Formula & Symmetry & Case & Theory & Remark & Result \\
\hline
β-Al1.5In0.5O3/β-Al0.5In0.5GaO3 on β-Al0.25Ga1.75O3(010) & - & - & an ML model of a dielectric-dependent hybrid + spin-orbit coupling & this method failed a lab check & valence band offset of the first layer with respect to the second layer -0.45 eV \\
ZnRu2O5 & P1 & - & ML-DFT (PBEsol) & - & electrical resistivity at 300 K 86 μΩ·cm \\
YGaO3 & Cmcm & temp. 300 K & ML-r2SCAN meta-GGA & - & κ_L (isotopically pure) 7.4 W m⁻¹ K⁻¹ \\
tetragonal CdSnAs2(110) grown on orthorhombic Ca2Ge(001) & - & - & ML-r2SCAN+rVV10 & this method failed a lab check & work of separation W_sep 1.41 J/m^2 \\
CsK2O & P-1 & (001)-oriented surface & an ML model of the study of adsorption in HSE06 (starting from r2SCAN's structures) & - & adsorption energy E_ads of HCOO calculated with the HSE06 hybrid functional -2.06 eV \\
Y5SnSe5 & C2/m & - & ML-r2SCAN meta-GGA & - & B_0 60 GPa \\
NaCu2Ga3 & P4/nmm & - & ML-r2SCAN+rVV10 & - & modulus of elasticity in shear 23.1 GPa \\
orthorhombic LaRh(010)/cubic BAs(100) interface, coincidence cell 4 & - & - & ML-r2SCAN+rVV10 with HSE06 band edges & this method failed a lab check & n-type Schottky barrier 1.42 eV \\
orthorhombic SrNbO3(010) grown on hexagonal MoSe2(0001) & - & - & ML-r2SCAN+rVV10 & this method failed a lab check & work of separation W_sep 0.95 J/m^2 \\
C18H20Br4O4 & P-1 & - & ML-HSE06 hybrid DFT & - & estimated VBM–CBM gap 4.45 eV \\
Pd(111) on SiC(11−20) (4H structure) & - & - & ML-r2SCAN+rVV10 with HSE06 band edges & - & n-type Schottky barrier 1.77 eV \\
CaZr4Co2Mo2P9 & P-6 & - & ML-r2SCAN meta-GGA & - & modulus of elasticity in shear 83 GPa \\
scheelite-structured PbWO4(101) covered by Ir(111) & - & - & ML-r2SCAN+rVV10 with HSE06 band edges & - & n-type Schottky barrier 2.38 eV \\
Mg(N3)2·6H2O & Fmmm & (001)-oriented surface & ML-r2SCAN meta-GGA & - & ionization potential 5.77 eV \\
Si34.7Al1.8O46.4N17.1 glass & - & - & ML-r2SCAN meta-GGA & a learned potential made the glass & formation energy -2.31 eV/atom \\
BaZnTeSe & R3m & Zn vacancy & ML-DD-RSH-CAM & further charges may be stable & charge-state transition level (0/-) referenced to the VBM 0.53 eV \\